Surrogate-model predictions

Task: estimate the estimated HSE06 result for the V_Hf-O_i pair in HfO2 (Pca21) (remark: shallow levels aren't counted).
Answer: location of ε(-2/-4) above the valence band edge 2.31 eV